Machine-learning estimates, not calculations

{"formula": "α-MoB (001) with a cubic Mo₃Ge (100) overlayer", "xc": "ML-predicted r²SCAN+rVV10", "W_sep [J m⁻²]": 4.1}
{"formula": "P42/mnm TaO2(100) on P-6m2 MoP(10-11)", "xc": "ML-predicted r²SCAN+rVV10", "W_sep [J m⁻²]": 1.8}